Machine-learning estimates, not calculations

Task: estimate the estimated HSE06 result for the F_P-Mg_In complex in InP.
Answer: association energy (isolated defects minus complex) for (F_P–Mg_In)⁰ from F_P⁺ + Mg_In⁻ 0.9 eV

Task: estimate the surrogate HSE06 result for the Al_Ga-Cuᵢ complex in GaN.
Answer: association energy (isolated defects minus complex) for (Al_Ga–Cuᵢ)⁺ from Al_Ga⁰ + Cuᵢ⁺ 0.09 eV